glassy 86.4ZnO-13.6Al2O3 (mol%); ML-r2SCAN+rVV10 (remark: a learned potential made the glass); dens.: 4.8 g/cc
LaSiP3 (space group Pna2_1), Si-on-La antisite defect; ML-DFT-HSE06 (remark: further charges may be stable); (+/0) donor level above the valence band: 0.8 eV
ML SnSe contacted by NbS2; ML-r2SCAN+rVV10; unrelaxed work of separation W_sep: 0.5 J/m2
strontium nitride chloride (space group Fd-3m); ML-DFT-r2SCAN; static relative permittivity: 15
SrMgAg4In2 (space group Pmmn); ML-DFT-r2SCAN; shear modulus: 20 GPa
glassy Y0.58Nb0.42O1.303N0.411; ML-r2SCAN with HSE06's shift (remark: a learned potential made the glass; this method failed a lab check); estimated optical band gap (Tauc): 3.6 eV
pseudobrookite Sc2TiO5; ML-DFT-r2SCAN; ε_inf: 4.4
Mg9Al2P8 (space group Cc), P-on-Al antisite defect; ML-DD-RSH-CAM (remark: further charges may be stable); (0/-) acceptor level above the valence band: 1.9 eV